Estimates for ideal, clean interfaces

ML-r2SCAN+rVV10 run on hexagonal Mg(0001) grown on cubic Nb3Sn(111) finished: work of separation (WoS) = 2 J m⁻²
ML-r2SCAN+rVV10 run on cubic NiAl(110) grown on orthorhombic Ir2Si(010) finished: work of separation (WoS) = 3.8 J m⁻²
ML-r2SCAN+rVV10 run on trigonal TiS2(0001) grown on cubic Mg2GeO4(110) finished: work of separation (WoS) = 0.3 J m⁻²
ML-r2SCAN+rVV10 run on hexagonal LiPd(0001) grown on orthorhombic K2PtS2(001) (remark: this method failed a lab check: work of separation) finished: work of separation (WoS) = 0.5 J m⁻²
ML-r2SCAN+rVV10 run on R-3c Zr3O(10-11) on P21/m Ir4Si5(001) finished: work of separation (WoS) = 3.9 J m⁻²
ML-r2SCAN+rVV10 run on tetragonal Ti2N(110) grown on cubic PbTe(100) (remark: this method failed a lab check: work of separation) finished: work of separation (WoS) = 2.2 J m⁻²
ML-r2SCAN+rVV10 run on cubic LaNi2(100) grown on cubic La2Sn2O7(100) (remark: this method failed a lab check: work of separation) finished: work of separation (WoS) = 4.3 J m⁻²
ML-r2SCAN+rVV10 run on hexagonal MoN(11-20) grown on trigonal SiO2(10-10) (remark: this method failed a lab check: work of separation) finished: work of separation (WoS) = 3.6 J m⁻²